Compound & Symmetry & Theory & Elastic constant (C11) [GPa] \\
\hline
filled skutterudite CeRu4As12 & - & ML-r²SCAN & 269 \\
GaMo$_5$Sr$_4$ & P4/mmm & ML-r²SCAN & 118 \\
Cl$_2$Fe$_3$Ge$_3$ & C2/m & ML-r2SCAN+rVV10 & 140 \\
CuP$_2$S$_8$Sb & P2$_1$/c & ML-r2SCAN+rVV10 and r2SCAN & 37 \\
Be$_7$Hf$_6$Ni$_{16}$ & Fm$\bar{3}$m & ML-r²SCAN & 299 \\
ZrPtGe & Pnma & ML-r²SCAN & 273 \\
CrGeIr & F$\bar{4}$3m & ML-r²SCAN & 217 \\
AlPdTe$_4$ & C2/m & ML-r2SCAN+rVV10 & 65 \\
K$_2$Nd$_2$O$_7$Zr & R$\bar{3}$c & ML-r²SCAN & 159 \\
B$_2$Ga$_2$H$_2$K$_2$O$_{18}$P$_4$ & P$\bar{1}$ & ML-r²SCAN & 134 \\
Hf$_2$Se$_2$Si & R$\bar{3}$m & ML-r2SCAN+rVV10 & 163 \\
Hg$_3$Se$_5$Zn$_2$ & I$\bar{4}$m2 & ML-r2SCAN+rVV10 & 85 \\